Approximate values from a learned model:

Within ML-r²SCAN, a (112)-oriented surface of HI2Rb in I4/mcm, No. 140 is found to have a surface energy of 0.10 J/m^2.
Within ML-r²SCAN, crystalline HfMoC2 deposited on Al2O3 (remark: a learned potential made the glass) is found to have an ideal work of separation with unrelaxed surfaces of 1.42 J/m^2.
Within ML-r²SCAN, YbTiIn intermetallic in Pnma, No. 62 is found to have a shear modulus of 33.1 GPa.
Within ML-r2SCAN+rVV10 with HSE06 band edges, a Mo(111) contact to 1L WSe2 (remark: this method failed a lab check) is found to have a Schottky barrier height for electrons of 0.68 eV.
Within ML-r²SCAN, BaMgS4Si in P2_1/m, No. 11 (T = 300 K) is found to have an isotopically pure κph of 1.06 W/mK.
Within ML-HSE, a (001)-oriented surface of BrHK2O in P2_1/m, No. 11 (from the bulk band edges) is found to have a valence band maximum below the vacuum level of 5.91 eV.
Within ML-r²SCAN, a-Si0.52Sr0.31Al0.12Sc0.05O1.6 (remark: a learned potential made the glass) is found to have a predicted band gap Eg including band-tail states of 4.41 eV.
Within ML-HSE, Br replacing O in Ga2GeO5 in Cmcm, No. 63 (remark: further charges may be stable) is found to have a (+1/0) donor level above the valence band of 4.53 eV.
the Nb4N5–BP(110) interface was studied in ML-r2SCAN with HSE06 band edges (remark: this method failed a lab check), where its Schottky barrier height for electrons equals 1.30 eV.
Within ML-r²SCAN, Al2PI2Br in P4bm (remark: without LO-TO splitting) is found to have a highest Γ-point phonon frequency of 478 cm-1.
Within ML-r2SCAN+rVV10, tetragonal Ca4Sb2O(001) on a cubic SrTiO3(100) substrate (remark: this method failed a lab check) is found to have an ideal work of separation of 1.09 J/m^2.
Within ML-GGA-PBEsol, ScYO3 in R-3 is found to have a bulk modulus B0 of 162 GPa.
Within ML-r²SCAN, O5PTa in Imm2, No. 44 is found to have an E_f of -2.78 eV atom⁻¹.
amorphous Te52Ta24La16Ti8 oxide was studied in ML-r2SCAN+rVV10 (remark: a learned potential made the glass), where its elastic modulus equals 58 GPa.
Within ML-HSE, Bi2BrHoO4 in P4/mmm, No. 123 (remark: 4f levels left out) is found to have a predicted bandgap of 2.36 eV.
A dilute Ir solute in Mn in I4_1/amd, No. 141 was studied in ML-r²SCAN, where its heat of solution with respect to the pure elemental solute equals -1.10 eV.